formula	symmetry	system	theory	migration barrier [eV]
BeGaSe2	I-42d	Be migration by the interstitial mechanism, charge: 1, path: the easiest	ML-r2SCAN on a learned potential's paths	0.46